Predictions of a model fitted to DFT for materials that may not exist

| Crystal | Functional | Remark | Result |
|---|---|---|---|
| junction between GaN1−xPx (x = 0.5625) and In0.625Al0.375As0.8125Sb0.1875 (substrate: InAs0.5P0.5(001)) | ML-HSE06 + spin-orbit coupling | this method failed a lab check | hole barrier from the first layer into the second -0.03 eV |
| non-crystalline Ga10Ge18Se64Si8 | ML-r2SCAN+D3 | a learned potential made the glass | predicted gap without tail states 1.76 eV |